# Surrogate-model predictions for materials that may not exist

We ran ML-r2SCAN meta-GGA on Na₃Gd(CO₃)₃ (Ama2) (at a temperature of 300 K) and found that its lattice thermal conductivity without isotope scattering is 1.00 W m⁻¹ K⁻¹.